Output of a DFT surrogate (not first-principles results):

Compound  Symmetry  Case  Theory  Remark  Result
GaAs/Al0.8125Ga0.1875P on InP(001)  -  -  ML-HSE06 with spin–orbit coupling  this method failed a lab check  conduction band offset (second layer relative to the first layer) 0.07 eV
TiN(001) on Sc2Si2O7(111) (thortveitite structure)  -  -  ML-r2SCAN+rVV10 with HSE06 band edges  -  barrier height ΦBn 1.38 eV
Ti2Ge2O7 (110)  #12  -  an ML model of the study of adsorption in HSE06+D4 (starting from r2SCAN's structures)  -  HSE06+D4 adsorption energy of hydrogen 0.14 eV
KCaBiF6  P-6  (0001) surface  ML-DFT (r2SCAN)  -  ionization potential 6.43 eV
CaPd6Zr6  #71  -  ML-DFT (r2SCAN)  -  estimated electronic band gap 0.00 eV
BiScO3/KNbO3 on SrSnO3(001)  -  -  an ML model of a dielectric-dependent hybrid with spin–orbit coupling  this method failed a lab check  valence band offset (first layer relative to the second layer) 0.48 eV
TaSe2 (tantalum(IV) selenide)  #12  neutral vacant tantalum site, Ta-rich chemical potentials  ML-DFT (r2SCAN)  -  defect formation enthalpy ΔHf 3.46 eV
CaPbO3 (calcium metaplumbate)  #167  oxygen self-interstitial  ML-hybrid DFT (HSE06)  further charges may be stable  trap level Et − Ev (+1/0) 1.01 eV
HfNb4VB12  #191  -  ML-DFT (r2SCAN)  -  G-modulus 218 GPa
Sr3ZrO5 (01-1)  #2  -  ML-DFT (r2SCAN)  -  ionization potential 4.06 eV
a-HfSe0.8N0.8/ML WSe2 interface  -  -  ML-r2SCAN with hybrid band edges  a learned potential made the glass; this method failed a lab check  conduction band offset (barrier for electrons) 0.79 eV
CsSeS  #14  -  ML-r2SCAN and r2SCAN+rVV10  -  static relative permittivity 6.13
Ta2TeSe2  C2/m  -  ML-r2SCAN+rVV10  -  E_form -0.70 eV atom⁻¹
ZnPt2Si  Fm-3m  -  ML-DFT (r2SCAN)  -  G-modulus 24.0 GPa
PbMgCdF6  P-31c  -  ML-DFT (r2SCAN)  -  conduction-band effective mass 0.70 m0
Al2SiIr2PtO9  #4  -  ML-r2SCAN+U  -  estimated electronic band gap 0.94 eV